- amorphous SiO2–HfO2 dielectric stack incorporating a layer of Al–La–O with cation fractions of 75% Al and 25% La: ML-r2SCAN meta-GGA (remark: a learned potential made the glass; this method failed a lab check; the HfO2 is largely crystalline) ΔVt -0.16 V